README: all listed values are machine-learned estimates of what the stated method would give and should not be cited as calculations or measurements. Some random noise has been added.

Question: For Sr(001) on Ti-terminated Mn5Si3-structured Ti<sub>5</sub>Si<sub>3</sub>(0001) with F at a coverage of 1.38 ML between them (remark: this method has passed no lab check, and failed one on pairs that react), what is the relaxed film-substrate work of separation in estimated r2SCAN+rVV10? Answer: 1.52 J m-2.
Turning to Nb(110) on Ti-terminated Mn5Si3-structured Ti<sub>5</sub>Si<sub>3</sub>(0001) with S at 2.8 atoms per nm² between them (remark: this method has passed no lab check, and failed one on pairs that react), the estimated r2SCAN+rVV10 separation energy per unit area (after relaxation, impurity kept on the side that minimizes the energy) amounts to 2.8 J m-2.
Estimated relaxed interfacial work of separation for Tl(0001) in contact with lithium metasilicate-structured Li<sub>2</sub>SiO<sub>3</sub>(100) across an interface containing 6.0e14 atoms/cm² of O (remark: not checked against measurements) (estimated r2SCAN): about 0.3 J m-2.
Checked the estimated r2SCAN work of adhesion (energy per area to part the interface into relaxed surfaces, leaving the impurity where the energy is lower) for a film of AgMg(110) on fluorite-structured CoSi<sub>2</sub>(111) with a sheet density of 6.6e14 P atoms per cm² at the interface (remark: not checked against measurements) and got 1.3 J m-2.
The estimated r2SCAN+rVV10 value of the relaxed separation work for the Pd(001)/Sr-terminated orthorhombic perovskite-structured SrHfO<sub>3</sub>(101) boundary decorated with C impurities at 3.0e14 cm⁻² (remark: this method failed a lab check: a work of adhesion's change between two substrates) is 1.28 J m-2.
Modelling Au(001) in contact with scheelite-structured CaMoO<sub>4</sub>(001) across an interface containing 0.62 ML of Cl (remark: not checked against measurements) with estimated r2SCAN, one finds that the relaxed work of separation (cost per unit area of detaching the film, with the impurity on the more favourable face) is 0.1 J m-2.
The estimated r2SCAN+rVV10 film-substrate work of separation (including relaxation, with the impurity remaining on the surface where it is more stable) for the Ca(111)/C-terminated tungsten carbide-structured WC(0001) stack with Cl at a coverage of 0.86 ML between the layers (remark: this method has passed no lab check, and failed one on pairs that react) is about 3.97 J m-2.
For Ir(111) on Fe2P-structured Pd<sub>2</sub>Si(11-21) with 1.1e15 atoms/cm² of C between them (remark: this method has passed no lab check, and failed one on pairs that react), the estimated r2SCAN+rVV10 interfacial work of separation (both surfaces relaxed, impurity retained by the one that binds it more strongly) is 2.3 J m-2.
Our estimated r2SCAN estimate of the relaxed separation energy per unit area for W(110) in contact with Hf-terminated orthorhombic perovskite-structured SrHfO<sub>3</sub>(101) across an interface containing 3.0 C atoms per square nanometre (remark: not checked against measurements) is 0.7 J m-2.
Estimated r2SCAN+rVV10 puts the relaxed separation work (lower of the values for leaving the impurity on the film or on the substrate) for Cd(0001) on FeSi-structured CoSi(110) with S at 3.7 atoms per nm² where the two meet (remark: this method has passed no lab check, and failed one on pairs that react) at about 0.71 J m-2.
What does estimated r2SCAN give for the work of adhesion (energy per area to part the interface into relaxed surfaces, leaving the impurity where the energy is lower) of the Cu(001)/B-terminated aluminium diboride-structured TaB<sub>2</sub>(0001) junction incorporating N at a dose of 5.3e14 cm^-2 (remark: not checked against measurements)? 1.9 J m-2.
For Al(001) in contact with C49-structured HfSi<sub>2</sub>(111) across an interface containing H at 0.40 monolayer coverage (remark: this method has passed no lab check, and failed one on pairs that react), estimated r2SCAN+rVV10 gives the work of separation as about 1.3 J m-2.
For a layer of TiN(001) on a substrate of FeSi-structured CoSi(110) with H at a dose of 7.4e14 cm^-2 sandwiched between them (remark: this method has passed no lab check, and failed one on pairs that react), the estimated r2SCAN+rVV10 work of separation after relaxation is about 0.7 J m-2.
Checked the estimated r2SCAN relaxed work of separation (cost per unit area of detaching the film, with the impurity on the more favourable face) for NiAl(110) deposited over F at 13.0 atoms per nm² on FeB-structured TiB(101) (remark: not checked against measurements) and got about 0.2 J m-2.
The table lists the estimated r2SCAN interfacial work of separation (both surfaces relaxed, impurity retained by the one that binds it more strongly) for In(101) deposited over B at 11.8 atoms per nm² on MoSi-terminated A15-structured Mo<sub>3</sub>Si(001) (remark: not checked against measurements) as 1.4 J m-2.
In estimated r2SCAN, the relaxed work of separation (impurity left on the energetically preferred surface) associated with a film of Mo(110) on X1 oxyorthosilicate-structured La<sub>2</sub>SiO<sub>5</sub>(100) with 8.6 atoms/nm² of S at the interface (remark: not checked against measurements) is about 0.2 J m-2.
The predicted relaxed work of separation (cost per unit area of detaching the film, with the impurity on the more favourable face) for Pd(111) bonded to B-type pentoxide-structured Ta<sub>2</sub>O<sub>5</sub>(100) with 2/3 ML of B in between (remark: this method failed a lab check: a work of adhesion's change between two substrates), using estimated r2SCAN+rVV10, is 1.0 J m-2.
For the relaxed work of separation (cost per unit area of detaching the film, with the impurity on the more favourable face) of the Bi(0001)/anti-anatase-structured Mo<sub>2</sub>N(100) interface with C impurities at 1.1e15 cm⁻² (remark: not checked against measurements), estimated r2SCAN yields 0.0 J m-2.
